Estimates, from a fitted model

ML-estimated E_g [eV]:
Fm-3m NaI0.97Cl0.03 5.79
Li13.75Na0.25Fe4O13 2.91
Pr0.8Y0.2VO4 3.29
Al0.06In0.94GaS2Se 2.58
KBrO2 2.99
Mn0.001Co0.009Sn0.96Mo0.03O2 3.71
Ga0.68In0.32As0.26Sb0.74 0.49
Nd2ZnIn2Se7 1.92